Note: every value here is a machine-learned estimate of the named method's result; none was calculated or measured. Some random noise has been added.

Within ML-estimated HSE06, the pair dissociation energy (energy needed to split the neutral pair into isolated neutral defects) for an interstitial vanadium atom and one Pd atom in an interstitial position on neighbouring sites in rock-salt MgO comes to about 2.5 eV.
If ML-estimated HSE06 is used for a single S atom replacing Se as a nearest neighbour of the Hf adatom in monolayer WSe2 (remark: all defects neutral), the resulting pairwise binding energy is -0.3 eV.
The value we adopt for the ML-estimated HSE06 defect-defect binding energy of an extra Zr atom on the monolayer and Zr at a site normally held by Mo side by side in monolayer MoS2 (remark: all defects neutral) is 1.3 eV.
The short answer is that the ML-estimated HSE06 neutral complex binding energy for θ-Al2O3 with the Sr-on-Al substitution sitting right next to an interstitial Nb atom is 6.2 eV.
In this work, the pair binding strength (energy by which the neutral pair lies below its separate neutral constituents) for Na substituting for Hf directly beside substitutional Sc on the Hf site in HfSiO4 at the ML-estimated HSE06 level is -0.49 eV.
Result for the nearest-neighbour configuration of substitutional Br on the O site and Sc at a site normally held by Ti in TiO2 (I41/amd), ML-estimated HSE06 level, neutral-state binding energy: 3.6 eV.
[ML-estimated HSE06] The defect binding energy (pair and separate parts all uncharged, positive means bound) for H occupying one As site adjacent to interstitial Al in In0.5Ga0.5As, with In and Ga in alternate (001) planes (the real alloy is mostly random) is 2.0 eV.
